At the ML-r2SCAN, quasi-harmonic to first order level, Co2GaZrHf2 (space group P6_3/mmc) shows a mean linear thermal expansion at 300 K by r2SCAN of 9.1 10⁻⁶/K.
According to ML-r2SCAN, amorphous Zr73Y22Cu5 (remark: a learned potential made the glass) has a density of 6.03 g/cm³.
At the ML-r2SCAN level, crystalline Ag3Ni on an a-ZrO2 substrate, with 2 O/nm² at the interface (remark: a learned potential made the glass; this method failed a lab check) shows an effective work function of 4.89 eV.
At the ML-r2SCAN level, GaCu2Mg6 (space group Immm) shows an estimated band gap of 0.00 eV.
According to ML-r2SCAN, Al2Zn2Ru (space group R-3m) has an estimated band gap of 0.00 eV.
According to ML-r2SCAN, Ni7Mg2Ca3(10-11) surface (space group R-3m) has a work function of 2.77 eV.
According to ML-r2SCAN+rVV10 with HSE06 band edges, Cu3Au(111) in contact with thortveitite-type Y2Si2O7(110) has an electron barrier of 2.74 eV.
At the ML-r2SCAN level, Va_Nd× in Nd2Se3 (neodymium(III) selenide) (space group C2/m) (Nd-rich) shows a formation energy of 8.03 eV.